Calculated results with some random noise added

We ran approximate r2SCAN on S_int in the 0 charge state in Cu2O in Pn-3m (cuprite, unpaired electrons: 2) and found that its long-range migration barrier (in all three dimensions) is 0.88 eV.